Compound & Symmetry & Functional & Result \\
\hline
orthorhombic Ca$_{6}$Cu$_{2}$Al & Immm & ML-r2SCAN meta-GGA & plasma frequency 2.3 eV \\
Sr2MgCu4Ga3 & P-4m2 & ML-r2SCAN meta-GGA & plasma frequency 4.9 eV \\
rhombohedral HgCdSe$_{2}$ & R3m & ML-r2SCAN+rVV10, from the Fermi surface & average Drude plasma frequency 0.8 eV \\
tetragonal BaYGa & P4/nmm & ML-r2SCAN meta-GGA & plasma frequency 0.8 eV \\
Zr4InC2Se & P-6m2 & ML-r2SCAN meta-GGA & plasma frequency 3.2 eV \\
PbTiRhIn & P4mm & ML-r2SCAN meta-GGA & plasma frequency 3.5 eV \\
tetragonal Co$_{4}$Cu$_{5}$ & I4/mmm & ML-r2SCAN meta-GGA & plasma frequency 6.3 eV \\
monoclinic Ba$_{16}$In$_{32}$Sn$_{24}$Bi$_{7}$Sb & P2/m & ML-r2SCAN meta-GGA & plasma frequency 2.0 eV \\
orthorhombic Ba$_{2}$Mg$_{3}$Ga$_{5}$ & Ibam & ML-r2SCAN meta-GGA & plasma frequency 3.6 eV \\
ScMgGe & Pnma & ML-r2SCAN meta-GGA & plasma frequency 2.7 eV \\
orthorhombic ReMoC$_{2}$ & Imm2 & ML-r2SCAN meta-GGA & plasma frequency 4.8 eV \\
hexagonal Ta$_{2}$Ni$_{3}$Zn & P6$_{3}$/mmc & ML-r2SCAN meta-GGA & plasma frequency 3.3 eV \\